# Values estimated by a neural network for possibly hypothetical materials (not simulated directly)

interface of Ge with In0.125Ga0.875As0.875P0.125, strained to Si0.125Ge0.875 (001)
functional: ML-HSE06+SOC
remark: this method failed a lab check
E_v(first layer) - E_v(second layer): 0.56 eV

GaP/Al0.125Ga0.875As on AlAs(110)
functional: ML-HSE06+SOC
remark: this method failed a lab check
E_v(first layer) - E_v(second layer): -0.25 eV

interface of ZnMgSe (Zn content 81.25%) with InAsP (P content 75%), strained to InP (110)
functional: ML-HSE06+SOC
remark: this method failed a lab check
E_v(first layer) - E_v(second layer): -0.72 eV

interface of GaSb with In0.4375Al0.5625As0.75Sb0.25, strained to In0.81Al0.19As (001)
functional: ML-HSE06+SOC
remark: this method failed a lab check
E_v(first layer) - E_v(second layer): 0.74 eV